All results below come from a machine-learned surrogate that estimates what the named method would give; none is a calculation or measurement. Some random noise has been added.

Using surrogate HSE06 hybrid DFT, we find that the binding energy (positive if they attract) (between neutral defects) for the Br–Se complex ($\mathrm{Br_{O}}$–$\mathrm{Se_{O}}$) in B1 MgO is 0.0 eV.
The binding energy (positive if they attract) (between neutral defects) for a vacancy of La next to vanadium on La's site in rhombohedral LaAlO3 (R-3c), according to surrogate HSE06 hybrid DFT, is 4.44 eV.
For Mn on W's site next to interstitial Pt in 2H-WSe2 (P63/mmc), the binding energy of the complex for neutral pair from neutral constituents (> 0 is attractive) expected from surrogate HSE06 hybrid DFT is 1.26 eV.
With the surrogate HSE06 hybrid DFT functional, the binding energy (positive if they attract) (between neutral defects) for the Ti_i-V_O complex in α-quartz GeO2 (P3_121, No. 152) works out to 1.72 eV.
With surrogate HSE06 hybrid DFT, the binding energy E_b (neutral pair from neutral constituents, isolated defects minus complex) for the Te-Ni pair (Te(P)–Ni(i)) in zinc-blende InP (F-43m) is about 0.65 eV.
In surrogate HSE06 hybrid DFT, the complex binding energy (positive means attraction) for neutral pair from neutral constituents associated with the Sc–Te complex (Sc_i–Te_O) in m-hafnium oxide is about 0.4 eV.
Modelling a defect pair of Ni replacing Si and Sr replacing Si in zinc-blende silicon carbide with surrogate HSE06 hybrid DFT, one finds that the binding energy of the complex (isolated defects minus complex) for neutral defects is about 0.8 eV.
If surrogate HSE06 hybrid DFT is used for the vacancy–silicon complex (V_O–Si_Sr) in antiferrodistortive SrTiO3, the resulting binding energy (positive if they attract) (between neutral defects) is 0.55 eV.
For an Y atom occupying a Ti lattice site next to an Y atom occupying a Ti lattice site in rutile titania (P42/mnm), the surrogate HSE06 hybrid DFT binding energy (neutral defects, positive means attraction) is -0.3 eV.
Note that the surrogate HSE06 hybrid DFT binding energy of the complex (energy cost of separating the pair) for neutral defects for a zirconium–boron defect pair (Zrᵢ–B_Hf) in monoclinic hafnium dioxide (P2₁/c) is 7.66 eV.
Surrogate HSE06 hybrid DFT puts the pairing energy for neutral defects (energy cost of separating the pair) for a H–As defect pair (H$_{i}$–As$_{Be}$) in bromellite (BeO) at 1.62 eV.
Surrogate HSE06 hybrid DFT | N on O's site next to S on O's site in wurtzite ZnO (P63mc) | association energy for neutral defects (isolated defects minus complex) | -0.18 eV
For one vanadium atom in place of a host Mo atom adjacent to a single P atom replacing Se in 1L MoSe₂, the complex binding energy (sum of the two neutral formation energies minus that of the neutral pair) at the surrogate HSE06 hybrid DFT level of theory is 0.3 eV.
For the E_bind for neutral pair from neutral constituents (positive = bound) for the Ru–C complex (Ru_{i}–C_{Ga}) in GaSb (gallium antimonide), the surrogate HSE06 hybrid DFT value is 2.4 eV.
If surrogate HSE06 hybrid DFT is used for one Ni atom adsorbed on the sheet adjacent to the W_Mo substitutional defect in 1L MoSe₂, the resulting binding energy (separated minus paired, all defects neutral) is 1.0 eV.
